Predictions of a model fitted to DFT for real and hypothetical materials:

Calculations on tetragonal Hf4FeZn3 [P4/mmm, No. 123] with ML-r2SCAN (remark: without LO-TO splitting) yield a highest zone-center phonon frequency of 227 cm-1.
With ML-r2SCAN, we obtain for Gd2(Nb2O4)(HPO3)2·4H2O [P-1] (remark: without LO-TO splitting) a highest zone-center phonon frequency of 3591 cm-1.
Calculations on monoclinic Na2B2Se7 [C2/c, No. 15] with ML-r2SCAN+rVV10 (remark: without LO-TO splitting) yield a highest zone-center phonon frequency of 621 cm-1.
Calculations on monoclinic Al2Zn2Co7Cu8 [P21/m, No. 11] with ML-r2SCAN (remark: without LO-TO splitting) yield a highest zone-center phonon frequency of 329 cm-1.
With ML-r2SCANh, we obtain for ZnHf3O7 [R3] (remark: without LO-TO splitting) a highest zone-center phonon frequency of 782 cm-1.
Calculations on AgAl5Se8 [F-43m] with ML-r2SCAN+rVV10 (remark: without LO-TO splitting) yield a highest zone-center phonon frequency of 379 cm-1.
Calculations on hexagonal ScMgAg [P-62m, No. 189] with ML-r2SCAN (remark: without LO-TO splitting) yield a highest zone-center phonon frequency of 275 cm-1.
Calculations on monoclinic Mg2MnTeAs4S8 [C2/c, No. 15] with ML-r2SCAN+rVV10 (remark: without LO-TO splitting) yield a highest zone-center phonon frequency of 374 cm-1.
Calculations on NaMg(SO4)F·2H2O [P21/m] with ML-r2SCAN+U (remark: without LO-TO splitting) yield a highest zone-center phonon frequency of 3675 cm-1.
With ML-r2SCAN, we obtain for tetragonal Cu2CoSnS4 [I-42m, No. 121] (remark: without LO-TO splitting) a highest zone-center phonon frequency of 345 cm-1.
Calculations on monoclinic AgRhSe4 [P2/m, No. 10] with ML-r2SCAN (remark: without LO-TO splitting) yield a highest zone-center phonon frequency of 253 cm-1.
Calculations on monoclinic SrWF6 [P21, No. 4] with ML-r2SCAN+U (remark: without LO-TO splitting) yield a highest zone-center phonon frequency of 629 cm-1.
With ML-r2SCAN, we obtain for monoclinic B2Si2O7 [P21/c, No. 14] (remark: without LO-TO splitting) a highest zone-center phonon frequency of 1344 cm-1.
Calculations on Sr2Cu3O4F2 [I4/mmm] with ML-r2SCAN (remark: without LO-TO splitting) yield a highest zone-center phonon frequency of 608 cm-1.
Calculations on monoclinic Fr2Cs4Ni3F12 [P21, No. 4] with ML-r2SCAN+U (remark: without LO-TO splitting) yield a highest zone-center phonon frequency of 476 cm-1.
Calculations on triclinic NaLa3S5 [P-1, No. 2] with ML-HSEsol (remark: without LO-TO splitting) yield a highest zone-center phonon frequency of 304 cm-1.
Calculations on rhombohedral KDyO2 [R-3m, No. 166] with ML-r2SCAN+rVV10 (remark: without LO-TO splitting) yield a highest zone-center phonon frequency of 488 cm-1.
Calculations on FeTa3O9 [P4/mmm] with ML-r2SCAN (remark: without LO-TO splitting) yield a highest zone-center phonon frequency of 929 cm-1.
Calculations on orthorhombic K4(PO4)(OH) [Pnma, No. 62] with ML-r2SCAN (remark: without LO-TO splitting) yield a highest zone-center phonon frequency of 3345 cm-1.
Calculations on rhombohedral BaRaLaPrO5 [R3, No. 146] with ML-r2SCAN (remark: without LO-TO splitting) yield a highest zone-center phonon frequency of 529 cm-1.
Calculations on CrSc2 [Pa-3] with ML-r2SCAN (remark: without LO-TO splitting) yield a highest zone-center phonon frequency of 241 cm-1.
With ML-r2SCAN+U+rVV10, we obtain for Mn4H6NiO6 [P21/c] (remark: without LO-TO splitting) a highest zone-center phonon frequency of 3082 cm-1.
Calculations on tetragonal FePdOSe [P4/nmm, No. 129] with ML-r2SCAN (remark: without LO-TO splitting) yield a highest zone-center phonon frequency of 540 cm-1.
Calculations on orthorhombic PrAu2Sb2 [Pmmm, No. 47] with ML-r2SCAN (remark: without LO-TO splitting) yield a highest zone-center phonon frequency of 164 cm-1.
Calculations on monoclinic HoSi3AgTe2S5 [P21, No. 4] with ML-r2SCAN+rVV10 (remark: without LO-TO splitting) yield a highest zone-center phonon frequency of 600 cm-1.
Calculations on monoclinic Ba2Hf3Te8 [C2/m, No. 12] with ML-r2SCAN+rVV10 (remark: without LO-TO splitting) yield a highest zone-center phonon frequency of 176 cm-1.
Calculations on monoclinic MgAu2F8 [P21/c, No. 14] with ML-r2SCAN (remark: without LO-TO splitting) yield a highest zone-center phonon frequency of 651 cm-1.
Calculations on trigonal Zn2Mn2Nb2O9 [P-3c1, No. 165] with ML-r2SCAN+U (remark: without LO-TO splitting) yield a highest zone-center phonon frequency of 769 cm-1.
Calculations on hexagonal Nd3NiAlS7 [P63, No. 173] with ML-r2SCAN (remark: without LO-TO splitting) yield a highest zone-center phonon frequency of 478 cm-1.
Calculations on tetragonal ZrNi4Si2 [P42/mnm, No. 136] with ML-r2SCAN (remark: without LO-TO splitting) yield a highest zone-center phonon frequency of 411 cm-1.
Calculations on tetragonal V3SbS10 [P4/n, No. 85] with ML-r2SCAN+rVV10 (remark: without LO-TO splitting) yield a highest zone-center phonon frequency of 526 cm-1.
With ML-PBE0, we obtain for RbReS4 [F-43m] (remark: without LO-TO splitting) a highest zone-center phonon frequency of 522 cm-1.